These calculated values have been blurred a little, so none is exact

Compound & Space group & System & Method & Binding energy of the complex for Fermi energy at mid-gap (energy released on pairing) [eV] \\
\hline
polar orthorhombic HfO$_{2}$ & Pca2$_{1}$ & F dopant on an O site adjacent to a Si dopant on a Hf site & approximate HSE06 & 0.74 \\